Estimated by a model fitted to DFT

{"formula": "CaGeN2(110) [I-42d] with a Nb(111) [Im-3m] overlayer", "xc": "estimated r²SCAN+rVV10", "remark": "this method failed a lab check: work of separation", "work of separation [J/m²]": 3.1}